These calculated values have been blurred a little, so none is exact

approximate HSE06 predicts that the Zr_Hf-H_i pair in monoclinic HfO2 has a charge-conserving binding energy for Zr_Hf(0) + H_i(-1) → Zr_Hf–H_i(-1) of -0.11 eV.
approximate HSE06 gives the N_C substitutional defect adjacent to the C-on-Si substitution in 3C-SiC a +1/0 thermodynamic level (from VBM) of 1.25 eV.
approximate HSE06 gives the In_Si-Cu_i complex in silicon a charge-neutral pair binding energy of 1.02 eV.
approximate HSE06 gives As on the Ga sublattice with Ga on the As sublattice as its nearest neighbour in zinc-blende GaAs a thermodynamic +1/0 level above the valence band of -0.07 eV.
approximate HSE06 gives La on the Zr sublattice with the F-on-O substitution as its nearest neighbour in monoclinic ZrO2 [P21/c] a binding energy with pair and constituents neutral of 4.55 eV.
approximate HSE06 gives P on the N site paired with S on the N site in wurtzite GaN [P63mc] an energy lowering upon pairing, P_N(0) + S_N(+1) → P_N–S_N(+1) of -0.12 eV.
approximate r2SCAN predicts that Co_int, q = +2 in InGaZnO4 (ordered crystalline, unpaired electrons: 3) has a hopping barrier for long-range diffusion (along [0 1 0]) of 0.16 eV.
approximate HSE06 gives the H_i-O_i pair in HfZrO4 [Pc] (an ordered alloy) a binding energy (positive if they attract) (H_i(+1) + O_i(+1) → H_i–O_i(+2)) of -0.03 eV.
approximate HSE06 predicts that S occupying one O site as a nearest neighbour of Ga at a site normally held by Si in α-quartz SiO2 has a stabilization energy of the pair in Ga_Si(+1) + S_O(+1) → Ga_Si–S_O(+2) of 3.93 eV.
approximate HSE06 predicts that the Ca-on-Al substitution paired with a single O vacancy at nearest-neighbour distance in α-Al2O3 [R-3c] has a neutral complex dissociation energy of 4.51 eV.
approximate HSE06 predicts that a single Ti atom replacing Mg next to interstitial H in rock-salt MgO has a transition level for +2/+1 relative to the VBM of 3.38 eV.
approximate HSE06 predicts that a complex of the Be-on-Ga substitution and a vacancy on the Ga sublattice at nearest-neighbour separation in β-Ga2O3 [C2/m] (remark: Be_Ga–v_Ga(-4) may not be converged; Be_Ga–v_Ga can rearrange into a lower defect) has a thermodynamic charge transition level (-3/-4) from the valence band of 2.02 eV.
approximate r2SCAN gives Ga atom at an interstitial site in the +3 charge state in TiO2 [I41/amd] (anatase) a long-range migration barrier (in all three dimensions) of 1.26 eV.
approximate r2SCAN predicts that the interstitial H atom carrying total charge +1 in InGaAs2 (ordered zinc-blende) has an activation energy for migration (along [0 1 0]) of 1.31 eV.